Task: estimate the ML-DFT-r2SCAN result for Ca2Pa2Si3O13 [P-1].
Answer: elastic constant C44 45.0 GPa

Q: What does ML-r2SCAN+rVV10 give for Ag2GeTe3 [Cc]?
A: The elastic constant C44 is 13.3 GPa.